ML-r2SCAN+U gives BeLa2O4 (Pnma) a frequency of the uppermost LO branch as q → 0 of 972 1/cm.
ML-r2SCAN+rVV10 predicts that MgZnTe₂ (P4̄m2) has a frequency of the uppermost LO branch as q → 0 of 297 1/cm.
ML-r2SCAN+rVV10 gives Rb₂Se₃S (P1) a frequency of the uppermost LO branch as q → 0 of 408 1/cm.
ML-r²SCAN predicts that ZrV₄O₁₂ (C2) has a frequency of the uppermost LO branch as q → 0 of 1075 1/cm.
ML-r²SCAN gives KAg(NO2)2 (Fdd2) a frequency of the uppermost LO branch as q → 0 of 1411 1/cm.
ML-r2SCAN+rVV10 predicts that Ag₂Al₂Te₃Se (C2) has a frequency of the uppermost LO branch as q → 0 of 361 1/cm.
ML-r2SCAN+rVV10 gives MgHg₂Zn₂Se₅ (I4̄m2) a frequency of the uppermost LO branch as q → 0 of 322 1/cm.
ML-r2SCAN+rVV10 gives C₇H₃FIN (P1̄) a frequency of the uppermost LO branch as q → 0 of 3125 1/cm.
ML-r2SCAN+U predicts that Li₄CuMo₄O₁₅ (P3̄) has a frequency of the uppermost LO branch as q → 0 of 1003 1/cm.
ML-r²SCAN predicts that InBiMo₂O₈F₂ (P1̄) has a frequency of the uppermost LO branch as q → 0 of 990 1/cm.
ML-r2SCAN+rVV10 gives Ag₂CdSiTe₃Se (Cm) a frequency of the uppermost LO branch as q → 0 of 403 1/cm.
ML-r2SCAN+rVV10 predicts that Mg₃In₂F₈ (C2/m) has a frequency of the uppermost LO branch as q → 0 of 556 1/cm.
ML-r²SCAN predicts that Cd8SnPbS10 (C2) has a frequency of the uppermost LO branch as q → 0 of 310 1/cm.
ML-r²SCAN predicts that CaAgTeF (P4/nmm) has a frequency of the uppermost LO branch as q → 0 of 365 1/cm.
ML-r²SCAN predicts that Pr2SiO4(CN2) (P-1) has a frequency of the uppermost LO branch as q → 0 of 2120 1/cm.
ML-r2SCAN+rVV10 predicts that cesium cadmium tribromide (Pnma) has a frequency of the uppermost LO branch as q → 0 of 183 1/cm.
ML-r2SCAN+rVV10 gives BaSr2Sb2 (P-3m1) a frequency of the uppermost LO branch as q → 0 of 158 1/cm.
ML-r²SCAN predicts that Na₂BaTe₂ (P3̄m1) has a frequency of the uppermost LO branch as q → 0 of 183 1/cm.
ML-r²SCAN predicts that LaNb₂IN₆ (C2/c) has a frequency of the uppermost LO branch as q → 0 of 1075 1/cm.
ML-r²SCAN gives Y(SiN₂)F (P1̄) a frequency of the uppermost LO branch as q → 0 of 1070 1/cm.
ML-r²SCAN predicts that SnSi₁₅S₃₂ (I4̄) has a frequency of the uppermost LO branch as q → 0 of 626 1/cm.
ML-r2SCAN+rVV10 gives InBi₂Te₃I₂Br (P6₃/mmc) a frequency of the uppermost LO branch as q → 0 of 176 1/cm.
ML-r²SCAN gives Gd2Mg2Sn3MoO13 (I-4) a frequency of the uppermost LO branch as q → 0 of 716 1/cm.
ML-r2SCAN+U predicts that Ba₂NiTe₃O₁₂ (R3̄m) has a frequency of the uppermost LO branch as q → 0 of 795 1/cm.